Surrogate-model predictions

We ran ML-predicted r²SCAN+rVV10 on Co₂MnSi(110) [Fm3̄m] deposited on calcium selenide (100) [Fm3̄m] (remark: this method failed a lab check: work of separation) and found that its work of separation per unit area is 0.85 J m⁻².
We ran ML-predicted r²SCAN+rVV10 on I4/mmm TiAl3(101) on R-3c Ga2O3(01-12) (remark: this method failed a lab check: work of separation) and found that its work of separation per unit area is 2.77 J m⁻².
When Pt₃Si(101̄) [C2/m] deposited on lanthanum zirconate (110) [Fd3̄m] is calculated with ML-predicted r²SCAN+rVV10 (remark: this method failed a lab check: work of separation), the work of separation per unit area is 1.39 J m⁻².
We ran ML-predicted r²SCAN+rVV10 on iron platinum (100) [P4/mmm] deposited on zinc sulfide (0001)A [P6₃mc] [4H polytype] (remark: this method failed a lab check: work of separation) and found that its work of separation per unit area is 1.32 J m⁻².